{"formula": "stack with a mixed oxide of aluminum (75%) and lanthanum (25%) between amorphous SiO2 and amorphous HfO2", "xc": "ML-r²SCAN", "remark": "a learned potential made the glass; this method failed a lab check; the HfO2 is largely crystalline", "threshold-voltage change (ΔVTH) [V]": -0.16}
{"formula": "amorphous SiO2/HfO2 with an oxide layer of 75% Sr and 25% Pr", "xc": "ML-r²SCAN", "remark": "a learned potential made the glass; this method failed a lab check; the HfO2 is largely crystalline", "threshold-voltage change (ΔVTH) [V]": -1.05}
{"formula": "amorphous SiO2/HfO2 with an oxide layer of 75% Ce and 25% Eu", "xc": "ML-r²SCAN", "remark": "a learned potential made the glass; this method failed a lab check; the HfO2 is largely crystalline", "threshold-voltage change (ΔVTH) [V]": -0.47}
{"formula": "amorphous SiO2/HfO2 with an oxide layer of 50% Ta and 50% Ho", "xc": "ML-r²SCAN", "remark": "a learned potential made the glass; this method failed a lab check; the HfO2 is largely crystalline", "threshold-voltage change (ΔVTH) [V]": -0.15}
{"formula": "stack with a mixed oxide of tantalum (75%) and vanadium (25%) between amorphous SiO2 and amorphous HfO2", "xc": "ML-r²SCAN", "remark": "a learned potential made the glass; this method failed a lab check; the HfO2 is largely crystalline", "threshold-voltage change (ΔVTH) [V]": -0.29}
{"formula": "amorphous SiO2–HfO2 dielectric stack whose Mg–Sn–O interlayer contains 10.9×10¹⁴ cations per square centimetre (50% Mg and 50% Sn)", "xc": "ML-r²SCAN", "remark": "a learned potential made the glass; this method failed a lab check; the HfO2 is largely crystalline", "threshold-voltage change (ΔVTH) [V]": -0.16}
{"formula": "stack with a mixed oxide of sodium (75%) and yttrium (25%) between amorphous SiO2 and amorphous HfO2", "xc": "ML-r²SCAN", "remark": "a learned potential made the glass; this method failed a lab check; the HfO2 is largely crystalline", "threshold-voltage change (ΔVTH) [V]": -1.36}
{"formula": "stack with a mixed oxide of zirconium (75%) and magnesium (25%) between amorphous SiO2 and amorphous HfO2", "xc": "ML-r²SCAN", "remark": "a learned potential made the glass; this method failed a lab check; the HfO2 is largely crystalline", "threshold-voltage change (ΔVTH) [V]": -0.14}
{"formula": "amorphous SiO2/HfO2 with an oxide layer of 50% La and 50% Tm", "xc": "ML-r²SCAN", "remark": "a learned potential made the glass; this method failed a lab check; the HfO2 is largely crystalline", "threshold-voltage change (ΔVTH) [V]": -0.46}
{"formula": "stack with a mixed oxide of indium (50%) and radium (50%) between amorphous SiO2 and amorphous HfO2", "xc": "ML-r²SCAN", "remark": "a learned potential made the glass; this method failed a lab check; the HfO2 is largely crystalline", "threshold-voltage change (ΔVTH) [V]": -0.83}
{"formula": "amorphous SiO2/HfO2 with an oxide layer of 75% Pr and 25% Al", "xc": "ML-r²SCAN", "remark": "a learned potential made the glass; this method failed a lab check; the HfO2 is largely crystalline", "threshold-voltage change (ΔVTH) [V]": -0.48}
{"formula": "stack with a mixed oxide of niobium (75%) and tungsten (25%) between amorphous SiO2 and amorphous HfO2", "xc": "ML-r²SCAN", "remark": "a learned potential made the glass; this method failed a lab check; the HfO2 is largely crystalline", "threshold-voltage change (ΔVTH) [V]": -0.23}